Q: What does ML-r2SCAN+rVV10 give for K$_{2}$Ba$_{6}$Eu$_{2}$P$_{3}$I$_{7}$Cl$_{2}$ [P2$_{1}$3, No. 198]?
A: The Debye temperature θ$_{D}$ is 164 K.

Q: What does ML-DFT (r2SCAN) give for Zr$_{2}$NiPd [P2$_{1}$/m, No. 11]?
A: The Debye temperature θ$_{D}$ is 281 K.

Task: estimate the ML-DFT (r2SCAN) result for Y$_{3}$Sn$_{2}$RuIr$_{2}$Zn [Amm2, No. 38].
Answer: Debye temperature θ$_{D}$ 252 K

Q: What does ML-DFT (r2SCAN) give for ZrAgAl [P63mc]?
A: The Debye temperature θ$_{D}$ is 398 K.

Q: What does ML-r2SCAN+rVV10 give for C$_{20}$H$_{17}$Cl$_{3}$O$_{3}$ [P1, No. 1]?
A: The Debye temperature θ$_{D}$ is 264 K.

Q: What does ML-DFT (r2SCAN) give for Sc8Cr [I4/mmm]?
A: The Debye temperature θ$_{D}$ is 324 K.

Q: What does ML-r2SCAN+U give for Sr$_{7}$Cu$_{8}$ZnO$_{16}$ [Fmm2, No. 42]?
A: The Debye temperature θ$_{D}$ is 428 K.

Task: estimate the ML-DFT (r2SCAN) result for La$_{6}$Ni$_{2}$C [C2/m, No. 12].
Answer: Debye temperature θ$_{D}$ 132 K

Task: estimate the ML-DFT (r2SCAN) result for Nd$_{3}$W$_{2}$O$_{8}$Cl [P2/m, No. 10].
Answer: Debye temperature θ$_{D}$ 354 K

Task: estimate the ML-DFT (r2SCAN) result for BaLaIn10Ag2 [Imm2].
Answer: Debye temperature θ$_{D}$ 170 K

Task: estimate the ML-DFT (r2SCAN) result for Ba$_{4}$RhSe [C2/c, No. 15].
Answer: Debye temperature θ$_{D}$ 115 K

Task: estimate the ML-DFT (r2SCAN) result for MnFeSn [P3m1, No. 156].
Answer: Debye temperature θ$_{D}$ 310 K

Q: What does ML-DFT (r2SCAN) give for Pt$_{2}$GaAl [Cm, No. 8]?
A: The Debye temperature θ$_{D}$ is 301 K.

Task: estimate the ML-DFT (r2SCAN) result for WFe$_{6}$Sr [P4/mmm, No. 123].
Answer: Debye temperature θ$_{D}$ 317 K

Task: estimate the ML-DFT (r2SCAN) result for Sc$_{4}$InC$_{2}$Zn [P$\bar{6}$m2, No. 187].
Answer: Debye temperature θ$_{D}$ 431 K

Q: What does ML-DFT (r2SCAN) give for NbTaO$_{5}$ [P1, No. 1]?
A: The Debye temperature θ$_{D}$ is 457 K.

Task: estimate the ML-DFT (r2SCAN) result for AuPd5Se8 [F-43m].
Answer: Debye temperature θ$_{D}$ 184 K

Task: estimate the ML-DFT (r2SCAN) result for Be$_{5}$In$_{10}$Sb$_{3}$ [Cmmm, No. 65].
Answer: Debye temperature θ$_{D}$ 177 K

Task: estimate the ML-DFT (r2SCAN) result for Mo2Ru6B [Fm-3m].
Answer: Debye temperature θ$_{D}$ 545 K

Task: estimate the ML-DFT (r2SCAN) result for GdPt$_{2}$K [P6$_{3}$/mmc, No. 194].
Answer: Debye temperature θ$_{D}$ 172 K

Q: What does ML-DFT (r2SCAN) give for Mg$_{3}$Fe$_{2}$Au$_{3}$ [Immm, No. 71]?
A: The Debye temperature θ$_{D}$ is 252 K.

Task: estimate the ML-r2SCAN+rVV10 result for Si2Se3S [P21].
Answer: Debye temperature θ$_{D}$ 199 K

Task: estimate the ML-DFT (r2SCAN) result for Ba$_{2}$SmMgN$_{3}$ [P$\bar{6}$m2, No. 187].
Answer: Debye temperature θ$_{D}$ 270 K

Q: What does ML-DFT (r2SCAN) give for YMgNb2V4N8 [P3m1]?
A: The Debye temperature θ$_{D}$ is 773 K.

Q: What does ML-DFT (r2SCAN) give for NaSr$_{2}$OsSe$_{6}$ [P2$_{1}$/c, No. 14]?
A: The Debye temperature θ$_{D}$ is 206 K.

Task: estimate the ML-DFT (r2SCAN) result for Sr10Al2BrF25 [Fd-3m].
Answer: Debye temperature θ$_{D}$ 381 K

Task: estimate the ML-DFT (r2SCAN) result for NiSc$_{3}$Ge$_{4}$ [Pm, No. 6].
Answer: Debye temperature θ$_{D}$ 402 K

Q: What does ML-DFT (r2SCAN) give for Ba$_{6}$Ca$_{9}$Mg$_{20}$Ge$_{20}$ [Immm, No. 71]?
A: The Debye temperature θ$_{D}$ is 350 K.

Q: What does ML-DFT (r2SCAN) give for CoNiSi [Pmc2$_{1}$, No. 26]?
A: The Debye temperature θ$_{D}$ is 528 K.

Q: What does ML-r2SCAN+U give for Mg$_{14}$BaFeO$_{16}$ [Pmmm, No. 47]?
A: The Debye temperature θ$_{D}$ is 759 K.

Task: estimate the ML-DFT (r2SCAN) result for AlSr$_{4}$Y [P4/mmm, No. 123].
Answer: Debye temperature θ$_{D}$ 188 K

Task: estimate the ML-DFT (r2SCAN) result for SrCu$_{2}$Al$_{5}$ [Immm, No. 71].
Answer: Debye temperature θ$_{D}$ 492 K